Task: estimate the ML-r2SCAN+rVV10 result for amorphous Al66Hf34 oxynitride with 51% N (remark: a learned potential made the glass).
Answer: Young's modulus E 177 GPa